Properties predicted by machine learning for known or invented materials (not calculations)

| crystal | symmetry | method | remark | result |
|---|---|---|---|---|
| Ra₂GeF₈ | Ccc2, #37 | ML-r2SCAN | - | stiffness matrix element C44 16 GPa |
| Sc₃PdMg₂ | Cmmm, #65 | ML-r2SCAN | - | interband ε_2 at 1 eV 27 |
| Cu2PdF6 | P42/mnm | ML-r2SCAN | - | m*_DOS,h 8 m_0 |
| non-crystalline Al₀.₇₁Ca₀.₁₉Ti₀.₁O₁.₄₆ | - | ML-r²SCAN with HSE06's shift | a learned potential made the glass; this method failed a lab check | refractive index n at λ = 633 nm 1.74 |